Properties predicted by machine learning for possibly hypothetical materials

With ML-r2SCAN meta-GGA, we obtain for MgInScS4 (magnesium indium scandium sulfide) (I-4, no. 82) (300 K) a constant-volume volumetric heat capacity ρc_v of 1.4 MJ/(m³ K).
Calculations on CdSc2Te4 (cadmium scandium telluride) (Fd-3m, no. 227) (300 K) with ML-r2SCAN meta-GGA yield a constant-volume volumetric heat capacity ρc_v of 1.3 MJ/(m³ K).
Calculations on Bi3Fe3O13TiZn2 (P-1, no. 2) (300 K) with ML-r2SCAN+U yield a constant-volume volumetric heat capacity ρc_v of 2.6 MJ/(m³ K).
Calculations on AgCd2InS4 (silver cadmium indium sulfide) (I-42m, no. 121) (300 K) with ML-r2SCAN meta-GGA yield a constant-volume volumetric heat capacity ρc_v of 1.5 MJ/(m³ K).
Calculations on Ag2MnSnS4 (I-4) (at 300 K) with ML-r2SCAN meta-GGA yield a constant-volume volumetric heat capacity ρc_v of 1.6 MJ/(m³ K).
With ML-r2SCAN meta-GGA, we obtain for Ca2S7Sb2 (Fd-3m, no. 227) (300 K) a constant-volume volumetric heat capacity ρc_v of 1.6 MJ/(m³ K).
With ML-r2SCAN meta-GGA, we obtain for HoLa2O6Sb (P2_1/c, no. 14) (300 K) a constant-volume volumetric heat capacity ρc_v of 2.3 MJ/(m³ K).
With ML-r2SCAN meta-GGA, we obtain for KPS2 (P63/mmc) (at 300 K) a constant-volume volumetric heat capacity ρc_v of 1.3 MJ/(m³ K).